Throughout this document, values are a machine-learned model's estimates of what the named functional would produce, not calculations or measurements. Some random noise has been added.

The ML-predicted HSE06 hybrid DFT number for the complex binding energy (neutral defects, isolated defects minus complex) of a Ru–Nb defect pair (Ruᵢ–Nbᵢ) in zinc-blende Si₀.₅Ge₀.₅ (alloy in an ordered configuration) is 1.1 eV.
Here the binding energy of the complex (neutral defects, isolated defects minus complex) for the Zn_Ge-Zr_Si complex in zincblende Si₀.₅Ge₀.₅ (F4̄3m, No. 216, ordered alloy) is given by ML-predicted HSE06 hybrid DFT as 1.1 eV.
At the ML-predicted HSE06 hybrid DFT level, the E_bind (neutral pair from neutral constituents, energy cost of separating the pair) for a substitutional Cr dopant next to a substitutional Sc dopant (CrSi–ScSi) in Si is 2.1 eV.
The ML-predicted HSE06 hybrid DFT prediction for the interstitial binding energy (relative to the existing neutral cluster and a distant neutral interstitial, positive if bound) of an extra Cr atom between lattice sites attached to the vacancy-centred InV cluster in diamond cubic Si (Fd-3m) is 2.1 eV.
In this work, the binding energy of the complex (isolated defects minus complex) for neutral defects for the silver-hydrogen pair (Ag$_{\mathrm{Ge}}$–H$_{\mathrm{Ge}}$) in α-Ge at the ML-predicted HSE06 hybrid DFT level is 1.7 eV.
Estimated binding energy (positive if they attract) (between neutral defects) for C on Ge's site next to interstitial Mn in zinc-blende SiGe (F-43m, an ordered alloy) (ML-predicted HSE06 hybrid DFT): 0.9 eV.
The ML-predicted HSE06 hybrid DFT binding energy of the added interstitial for Cu at an interstitial site added to a vacancy with two N on neighbouring lattice sites in diamond-cubic Ge (Fd-3m) (remark: all defects neutral) is 3.2 eV.
The ML-predicted HSE06 hybrid DFT number for the binding energy (positive if they attract) (between neutral defects) of the Ba_Si–Be_Si pair in diamond cubic silicon is 1.99 eV.
